Learned estimates of DFT results for real and hypothetical materials

With ML-r²SCAN with HSE06 band edges, we obtain for a film of Pd₅In₃ on GaAs(100) (remark: this method failed a lab check) an n-type Schottky barrier height of 0.71 eV.
With ML-r²SCAN with HSE06 band edges, we obtain for a film of Zr₃Au on AlGaSb₂(110) (remark: this method failed a lab check) an n-type Schottky barrier height of 0.34 eV.